Wherever a method is named below, the value is a machine-learned estimate of what it would give, not a calculation or measurement. Some random noise has been added.

Estimated pair binding energy (neutral charge states, negative if unbound) for the first-neighbour pair formed by Zr at an interstitial site and one Na atom in place of a host In atom in zinc-blende InP (ML-HSE06): 2.8 eV.
Property: binding energy (separated minus paired, all defects neutral); system: a complex of an added Ru atom on top of the layer and a single Sb atom replacing Se at nearest-neighbour separation in monolayer MoSe2; ML-HSE06 value: 1.84 eV.
The ML-HSE06 prediction for the full dissociation energy (cost of separating the cluster into a vacancy and individual dopants, all neutral) of the vacancy-dopant cluster SSb2V in Si (Fd-3m) is 5.6 eV.
Next is a single As atom replacing Ge at the boundary between Ge(001) and a film of Bi (arsenic type) (remark: an idealized interface), where ML-r2SCAN puts the interface segregation energy at about -1.1 eV.
The ML-HSE06 result for the binding energy of an extra Na atom between lattice sites as a nearest neighbour of Mg substituting for Si in SiGe, ordered as zinc blende (the real alloy is random) (remark: all defects neutral) is 1.7 eV.
In the case of a complex of substitutional Ti on the Ge site and F at a site normally held by Ge at nearest-neighbour separation in Ge, the neutral-pair binding energy from ML-HSE06 is about 2.2 eV.
Result for a single B interstitial with N occupying one Se site as its nearest neighbour in bulk 2H-WSe2, ML-HSE06 level, complex binding energy (sum of the two neutral formation energies minus that of the neutral pair): about 1.58 eV.
Using ML-r2SCAN, we find that the relaxed film-substrate work of separation for In(101) bonded to ζ-Fe2N-type Mo2C(111) with N impurities at 4.1e14 cm⁻² in between (remark: not checked against measurements) is 1.4 J/m2.
Within ML-HSE06, the neutral-pair binding energy (positive when the pair is more stable than its separate neutral parts) for the nearest-neighbour configuration of the Pt-on-Mo substitution and Cr at a site normally held by Mo in monolayer MoS2 comes to 0.81 eV.
Our ML-HSE06 estimate of the total association energy (energy released when the vacancy and all dopants come together, all species neutral) for the Te3MgV complex in germanium is 8.28 eV.
System: the first-neighbour pair formed by one Ni atom in place of a host Ge atom and an interstitial Cu atom in germanium (remark: all defects neutral); functional: ML-HSE06; binding energy: 1.66 eV.
Based on ML-HSE06, the binding energy (drop in energy from two distant neutral defects to one neutral pair) for the nearest-neighbour configuration of one Be atom in place of a host Si atom and Be occupying one Ge site in SiGe (F-43m) is estimated at 0.1 eV.
The ML-r2SCAN prediction for the segregation energy (energy change on moving the dopant from inside the semiconductor to its most stable interface site) of the TiIr (relaxed from COD 1523519)/Si(110) heterointerface hosting interstitial Ag (remark: an idealized interface) is -1.87 eV.
Entry for As at a site normally held by N next to Be occupying one Si site in β-Si3N4 (remark: all defects neutral): ML-HSE06 defect-defect binding energy = about 3.00 eV.
Method: ML-r2SCAN; property: work of separation after relaxation; structure: Tl(0001) on CrB-type NbB(111) with 8.5 atoms/nm² of Cl between them (remark: not checked against measurements); value: 0.30 J/m2.
